Surrogate-model predictions

At the estimated r²SCAN+rVV10 level, Imm2 Cu2SnTe3(101) on P-3m1 Sb2Te(0001) shows a W_sep of 0.5 J/m2.
At the estimated r²SCAN+rVV10 level, a Cr3C2(001) [Pnma]/AlInP2(001) [P-4m2] [zincblende (100)] stack (remark: this method failed a lab check: work of separation) shows a W_sep of 2.88 J/m2.
At the estimated r²SCAN+rVV10 level, a K2UO4(001) [I4/mmm]/NaF(100) [Fm-3m] stack shows a W_sep of 0.29 J/m2.
At the estimated r²SCAN+rVV10 level, a Ni(111) [Fm-3m]/NiO(100) [Fm-3m] stack (remark: this method failed a lab check: work of separation) shows a W_sep of 1.33 J/m2.
At the estimated r²SCAN+rVV10 level, P-6m2 NbN(10-12) on R-3m AgScO2(11-20) (remark: this method failed a lab check: work of separation) shows a W_sep of 2.77 J/m2.
According to estimated r²SCAN+rVV10, a Ni3C(01-12) [R-3c]/MgCu2(110) [Fd-3m] stack has a W_sep of 3.57 J/m2.
According to estimated r²SCAN+rVV10, a Cu(111) [Fm-3m]/ZnGeAs2(110) [I-42d] stack (remark: this method failed a lab check: work of separation) has a W_sep of 1.77 J/m2.
According to estimated r²SCAN+rVV10, a Ru5Si3(100) [Pbam]/SrHg(111) [Pm-3m] stack has a W_sep of 2.41 J/m2.
According to estimated r²SCAN+rVV10, a Zr(10-10) [P63/mmc]/Na(100) [Im-3m] stack has a W_sep of 1.1 J/m2.
According to estimated r²SCAN+rVV10, a Ni3C(01-12) [R-3c]/TbZn(110) [Pm-3m] stack has a W_sep of 3.67 J/m2.
According to estimated r²SCAN+rVV10, a PdSb2(100) [Pa-3]/Ca2Si(100) [Pnma] stack (remark: this method failed a lab check: work of separation) has a W_sep of 1.39 J/m2.
According to estimated r²SCAN+rVV10, P21/c Ba2Bi2O5(10-1) on Pnnm RuP2(010) has a W_sep of 0.47 J/m2.
At the estimated r²SCAN+rVV10 level, an AgAlTe2(110) [I-42d]/Te(10-10) [P3121] stack shows a W_sep of 0.41 J/m2.
At the estimated r²SCAN+rVV10 level, a NbP(101) [I41md]/FeAl3Si2(100) [Pbcn] stack shows a W_sep of 2.61 J/m2.
At the estimated r²SCAN+rVV10 level, Hf(0001) on Ti-ended Ti2AlC(0001) (211 MAX structure) (remark: this method has passed no lab check, and failed one on pairs that react) shows a W_sep of 4.2 J/m2.
According to estimated r²SCAN+rVV10, a NiSi(001) [Pnma]/Mo3Ga(110) [Pm-3n] stack has a W_sep of 5.22 J/m2.
According to estimated r²SCAN+rVV10, a Mo2N(100) [I41/amd]/Ru(10-10) [P63/mmc] stack has a W_sep of 4.52 J/m2.
At the estimated r²SCAN+rVV10 level, P63/mmc Tc(0001) on I4/mmm Bi2O2Se(103) (remark: this method failed a lab check: work of separation) shows a W_sep of 2.18 J/m2.
According to estimated r²SCAN+rVV10, P6/mmm YB2(10-11) on Pa-3 MgTe2(100) (remark: this method failed a lab check: work of separation) has a W_sep of 1.64 J/m2.
According to estimated r²SCAN+rVV10, a Hf5Ge3(10-10) [P63/mcm]/Ag(100) [Fm-3m] stack has a W_sep of 2.73 J/m2.
According to estimated r²SCAN+rVV10, an YCu5(11-21) [P6/mmm]/NaI(100) [Fm-3m] stack (remark: this method failed a lab check: work of separation) has a W_sep of 0.63 J/m2.
At the estimated r²SCAN+rVV10 level, a TaB2(10-11) [P6/mmm]/PbS(100) [Fm-3m] stack (remark: this method failed a lab check: work of separation) shows a W_sep of 1.25 J/m2.
According to estimated r²SCAN+rVV10, P63/mmc Zn(0001) on Pm-3n V3Sb(100) has a W_sep of 2.74 J/m2.
According to estimated r²SCAN+rVV10, a LaRh(111) [Cmcm]/ThSe(100) [Fm-3m] stack has a W_sep of 1.56 J/m2.
According to estimated r²SCAN+rVV10, a Tc(10-10) [P63/mmc]/MgV2O6(001) [C2/m] stack (remark: this method failed a lab check: work of separation) has a W_sep of 1.7 J/m2.
At the estimated r²SCAN+rVV10 level, an AlP(110) [F-43m]/Bi2O3(010) [P21/c] stack shows a W_sep of 0.8 J/m2.
According to estimated r²SCAN+rVV10, Ni2B(101) (CuAl2 structure) covered by CuAu(101) (remark: this method has passed no lab check, and failed one on pairs that react) has a W_sep of 3.27 J/m2.
According to estimated r²SCAN+rVV10, a CaSO4(001) [Cmcm]/Cs2SnCl6(111) [Fm-3m] stack has a W_sep of 0.24 J/m2.
According to estimated r²SCAN+rVV10, a Ni2Si(101) [Pnma]/Ir(110) [Fm-3m] stack has a W_sep of 5.12 J/m2.
At the estimated r²SCAN+rVV10 level, a GeTe(11-20) [R3m]/DyCl3(001) [Cmcm] stack shows a W_sep of 0.17 J/m2.
According to estimated r²SCAN+rVV10, P63/m Nb3S4(10-10) on P213 PtAl(110) has a W_sep of 1.91 J/m2.
At the estimated r²SCAN+rVV10 level, a Fe(110) [Im-3m]/Hf5Te4(110) [I4/m] stack shows a W_sep of 2.18 J/m2.